Compound & Method & Grain-boundary segregation free energy ΔG_seg [eV] \\
\hline
Au in Pt at 450 K & ML-DFT (r2SCAN) & -0.2 \\